Estimates, from a fitted model

Columns: ML-estimated Young's modulus [gigapascals]; ML-estimated formation enthalpy per atom [eV/atom]; ML-estimated melting point [K]; ML-estimated shear modulus [GPa]; ML-estimated average volume per atom [Å³ per atom]
CGa2O = 216, -0.9, 1671, 88, 12.12
Zr2SiSn = 174, -0.9, 2055, 68, 20.0
Si0.71Ge0.29 = 146, -0.05, 1422, 61, 20.7
Y6Co1.64Al1.36 = 78, -0.30, 1144, 29.1, 25.0
LaNi4Sb12 = 121, -0.32, 1183, 47.8, 23.0
cubic Ir0.89Rh0.11 (Fm-3m, No. 225) = 505, 0.00, 2515, 210, 14.06
Ta0.54V0.074Fe0.296Al0.09 = 240, -0.18, 1904, 89, 15.25
tetragonal Ge5Rh3Sc2 (P4/mnc, No. 128) = 172, -0.80, 1590, 66, 16.21
Mn0.98La0.02 = 175, -0.06, 1503, 71, 12.88
CsO4SiY = 101, -3.3, 1833, 40.0, 15.95
Cr0.96Sb0.04 = 250, 0.07, 1916, 102, 12.23
AlGa2Ni2 = 191, -0.50, 1299, 74, 13.65
BMnNd2 = 59, -0.24, 1201, 22.6, 21.6
AlCo7P16 = 263, -0.49, 1449, 107, 13.37
Ag2Ga0.01Ge0.99S3 = 41.4, -0.30, 975, 15.2, 22.1
Ba2CrLa2O12Si2 = 102, -3.2, 1744, 39.2, 14.90
K5V2P3O15 = 43.4, -2.5, 969, 17.2, 15.23
Li0.92K0.08CoPO4 = 112, -2.3, 1281, 45.6, 10.58
AsNbHfTiZrC5 = 361, -0.77, 2615, 148, 11.91
ErFe10Nb2 = 204, -0.10, 1608, 78, 13.52
rhombohedral B2Se3 (R-3m, No. 166) = 28.0, -0.21, 750, 11.3, 22.0
C11Hf3Ti5W3 = 485, -0.8, 3179, 204, 10.86
Fe0.983Si0.1004Ni1.9067Mn0.009 = 209, -0.13, 1574, 80, 11.36
Al2Ta = 224, -0.27, 1994, 90, 16.05
Sn2Sr = 52, -0.53, 1144, 21.3, 32.0
LuGe2 = 121, -0.62, 1446, 47.0, 19.60
Ba0.892Pb0.03Eu0.07Ti1.01O2.89 = 189, -3.4, 1847, 75, 12.91
FeSn3 = 109, -0.02, 922, 41.6, 20.8
Ga0.92B0.08N = 293, -0.73, 2024, 121, 11.07
monoclinic Ge5Si10.5Fe0.5 (Cm, No. 8) = 143, -0.01, 1219, 59, 20.0
O21P2S6 = 22.3, -1.5, 377, 9.1, 14.10
CoVY = 90, -0.15, 1269, 33.3, 17.62